Calculated results with some random noise added

According to approximate HSE06, interstitial H beside F replacing an O atom in HfZrO4 (Pc) (an ordered alloy) has a binding energy of the pair in charge state -2 of 0.58 eV.
According to approximate HSE06, Fe on the Ga sublattice immediately neighbouring the Ca-on-Ga substitution in α-GaN has a E_B (neutral) of 0.63 eV.
According to approximate HSE06, the Si_B-V_B pair in bulk hexagonal BN (remark: v_B can rearrange into a lower defect) has a complex binding energy for total charge -1 of 2.73 eV.
At the approximate r2SCAN level, Zn migration by the interstitial mechanism in ZrO2 (P21/c) (monoclinic, charge 0) shows a migration energy (at least along [0 1 0]) of 1.82 eV.
At the approximate HSE06 level, the nearest-neighbour pair of substitutional Lu on the Hf site and Si at a site normally held by Hf in monoclinic HfO2 (P21/c) shows a binding energy (positive if they attract) (Fermi level at mid-gap) of 0.42 eV.